Machine-learned estimates follow: all values approximate what the named method would give, and none is a calculation or measurement. Some random noise has been added.

For interstitial Ru in the interfacial region of LaRh3/Si (111) (remark: an idealized interface), the segregation energy (energy change on moving the dopant from inside the semiconductor to its most stable interface site) at the ML-estimated r2SCAN level of theory is -2.9 eV.
With exchange and correlation described by ML-estimated HSE06, the binding energy (positive if they attract) (between neutral defects) for nitrogen at an interstitial site next to a substitutional indium impurity in α-Ge is 0.67 eV.
Density functional theory with ML-estimated r2SCAN puts the segregation energy (negative when the best interface site is more stable than a site inside the semiconductor) for a single Ge atom replacing Si at the interface between Y5Ge3 and Si (111) (remark: an idealized interface) at about -0.4 eV.
According to ML-estimated r2SCAN, the work of separation (relaxed, with the impurity staying on whichever surface gives the lower energy) for a film of Ru (0001) on BaO-terminated BaSnO3 (001) (cubic perovskite type) with 4.9e14 atoms/cm² of N at the interface (remark: not checked against measurements) equals about 0.3 J/m2.
Modelling the (O_P–Nb_i) defect complex in gallium phosphide with ML-estimated HSE06, one finds that the binding energy (positive if they attract) (between neutral defects) is about 1.5 eV.
As for an interstitial Li atom at the junction of YGe and Si (111) (remark: an idealized interface), the bulk-to-interface segregation energy with ML-estimated r2SCAN comes out at -0.49 eV.
The entry for CuAu (101) deposited over 6.5 S atoms per square nanometre on WO3 (001) (monoclinic tungsten trioxide type) (remark: this method failed a lab check: a work of adhesion's change between two substrates) records the ML-estimated r2SCAN+rVV10 relaxed work of separation as 0.4 J/m2.
Using ML-estimated r2SCAN, we find that the bulk-to-interface segregation energy for substitutional Bi on the Ge site in the interfacial region of Au/Ge (111) (remark: an idealized interface) is -1.4 eV.
Result for Ag occupying one Mo site and one Cu atom adsorbed on the sheet in adjacent positions in the single-layer MoS2 lattice, ML-estimated HSE06 level, defect-pair binding energy (all species neutral, positive for attraction): 2.6 eV.
According to ML-estimated HSE06, the binding energy Eb (isolated defects minus complex) for neutral defects for the Si_O-Cr_i complex in anatase (TiO2) equals about 1.1 eV.
For the interfacial work of separation (both surfaces relaxed, impurity retained by the one that binds it more strongly) for the Cr (110)/Ta-terminated TaN (0001) (tungsten carbide structure) interface with 4.0 B atoms per square nanometre (remark: this method has passed no lab check, and failed one on pairs that react), the ML-estimated r2SCAN+rVV10 value is about 5.1 J/m2.
In ML-estimated HSE06, the binding energy (positive if they attract) (between neutral defects) associated with the hafnium–rhenium complex (Hfᵢ–Re_W) in 2H-WS₂ is 0.7 eV.
For the binding energy (neutral defects, positive if bound) for substitutional chlorine on the selenium site next to interstitial aluminum in 2H-WSe2, the ML-estimated HSE06 value is 0.34 eV.
For the pair binding energy (positive means attraction) for neutral pair from neutral constituents of Au(Ga)-H(As) in zinc-blende gallium(III) arsenide, ML-estimated HSE06 yields 1.2 eV.
Question: For gallium-site gold next to a vacant nitrogen site (AuGa–VN) in alpha-gallium(III) nitride, what is the complex binding energy (> 0 is attractive) for neutral pair from neutral constituents in ML-estimated HSE06? Answer: about 5.6 eV.
